Output of a DFT surrogate for possibly hypothetical materials (not simulated directly)

compound	space group	theory	lowest free-carrier plasma energy [eV]
Ag15In4Al	P4/mmm	ML-r2SCAN meta-GGA	7.48
Sc2La2Ag2AuAl	P-3m1	ML-r2SCAN meta-GGA	2.48
La8TaGe5	#82	ML-r2SCAN meta-GGA	1.11
SrMgGa6	P4/mmm	ML-r2SCAN meta-GGA	3.48
Y3Ru2Ag	#123	ML-r2SCAN meta-GGA	4.16
Ba2Ga5Ge3	#72	ML-r2SCAN meta-GGA	1.67
Sc22Re2Ir8Pd3	#139	ML-r2SCAN meta-GGA	1.47
La2RuSi8	#123	ML-r2SCAN meta-GGA	2.98
TbGe2Eu2	#127	ML-r2SCAN meta-GGA	1.12
Pd2Si (palladium silicide)	#129	ML-r2SCAN meta-GGA	3.19
La2NbPt3Ge4	#115	ML-r2SCAN meta-GGA	1.02
SrPdSnGa2	#107	ML-r2SCAN meta-GGA	5.14
Sc2Zr3Ga4	#14	ML-r2SCAN meta-GGA	1.51
Tl3S2	#166	ML-r2SCAN meta-GGA	1.90
Ba4MgAl8Si2Ag6Ir3	#115	ML-r2SCAN meta-GGA	2.29
PAu5	#65	ML-r2SCAN meta-GGA	4.74
Sc3NiIn11	#123	ML-r2SCAN meta-GGA	3.75
Pa16SnSb3Te12	#164	ML-r²SCAN+rVV10	1.22
ScRhCuSi2	#12	ML-r2SCAN meta-GGA	3.32
La12Sb4Te6SeS	#12	ML-r²SCAN+rVV10	2.35
Nb2Mn4Zn3N3	#15	ML-r2SCAN meta-GGA	1.19
RbV2Br6	#12	ML-r²SCAN+U+rVV10	0.08
Ba2PdZn3Sn4	P-4m2	ML-r2SCAN meta-GGA	2.84
Sc2AuZnAl4	#38	ML-r2SCAN meta-GGA	2.84